Estimates, from a fitted model

Columns: ML-estimated volume per atom [Å³]; ML-estimated highest optical mode frequency [THz]
Co8Cl3O10 = 12.90 23.2
Yb2In5Si3 = 23.3 8.60
Rb2NiH9NO4F2 = 11.04 88.9
Ti4Co4Ge7 = 14.16 10.6
SrTi4F9 = 12.67 16.1
Eu3Ga2As4 = 25.7 6.87
BaAlCl4O2 = 23.8 24.6
Na4H8SrO7 = 10.42 96.2
P4As5H6ClRuO2 = 17.18 61.8
NbCuB2 [Pnma, no. 62] = 10.11 21.3
PrFe9Ge4 = 13.85 9.78
C10Cl5BrO3 = 17.12 55.8
Tl3GaBi2F12 = 16.35 15.0
LiCa2CoSb2F18 = 13.95 20.8
DyFe3B2 = 11.57 18.4
P3H5WCl4O3 = 17.21 75.5